Machine-learning estimates, not calculations

| formula | functional | interfacial work of separation [J m⁻²] |
|---|---|---|
| P42/mnm MgSb2O6 (101) covered by Immm CsS (010) | ML-r2SCAN+rVV10 | 0.72 |